Surrogate-model predictions

ML-HSE06 run on molybdenite (MoS2) (space group P63/mmc), substitutional Ca on the Mo site immediately neighbouring the La_Mo substitutional defect (remark: shallow levels aren't counted) finished: transition level above valence band (0/-1) = 0.46 eV